Estimates, from a fitted model

# ML-estimated bulk modulus [GPa]; ML-estimated H_V [GPa]; ML-estimated Young's modulus [gigapascals]; ML-estimated mean atomic volume [Å³]; ML-estimated room-temperature thermal conductivity [W/(m K)]
GdTbS3 = 82, 3.01, 93, 22.3, 1.29
SrS2O7 (strontium disulfate) = 28.9, 1.85, 34.0, 14.91, 1.66
Zr3EuCO9 = 147, 8.6, 158, 12.22, 2.89
Zr2SnN = 156, 3.86, 187, 17.10, 24.5
ScNbAlC = 139, 5.1, 234, 15.34, 27.6
Pr0.5Nd0.5B5.87 = 173, 24.4, 291, 10.07, 57
GeCl2 (germanium dichloride) = 19.2, 0.60, 22.8, 26.0, 1.57
Hg2V2Se7 = 33.7, 1.55, 39.4, 23.8, 0.62
V3B = 220, 16.9, 333, 11.31, 33.7
MnPb3Sb2O9 = 105, 4.09, 120, 13.77, 1.80
CoH4C5N2O5 = 17.8, 2.56, 28.1, 11.48, 2.45
TbSe3 = 51, 2.00, 66, 24.0, 10.1
Sm2CuTe2Se2O14 = 63, 4.92, 85, 14.27, 2.17
Sr0.1Rb0.9 = 2.81, 0.170, 2.43, 86.7, 31.5
RhH (rhodium monohydride) = 224, 4.33, 185, 8.08, 43.2
NbMoPd = 224, 4.40, 212, 15.82, 39.6
CsC3 = 22.1, 2.31, 22.7, 24.5, 4.91
Si2Bi4PdC = 56, 2.25, 52, 24.1, 8.8
As6O = 30.1, 2.54, 46.5, 22.6, 2.13
Ba3Ir0.06Mo0.94NbO8.5 = 71, 4.49, 101, 15.21, 1.16
LaCu0.97Sb1.75Sn0.25 = 71, 3.25, 88, 24.8, 10.2
MnGeC5Cl3O5 = 12.4, 2.26, 17.2, 20.4, 2.45
RbRh2Br3O6 = 26.4, 3.04, 37.6, 19.67, 2.31
Sr2CaZn2(BiO4)2 = 72, 4.51, 94, 15.37, 1.18
S3O10 = 10.2, 1.96, 17.0, 14.17, 2.73
Lu2Eu2SiO8 = 156, 10.9, 185, 12.99, 3.67
MnFe4Sb12 = 85, 4.05, 130, 21.5, 1.99
YRu4As12 = 133, 8.0, 178, 17.92, 3.47
Cu1.2Ni0.01Pd0.712Au0.078 = 159, 3.30, 136, 13.09, 146
CoCu = 155, 1.83, 164, 11.46, 106
Sc6S = 66, 2.17, 95, 22.7, 5.7
OTaN2 = 199, 14.0, 239, 11.50, 11.3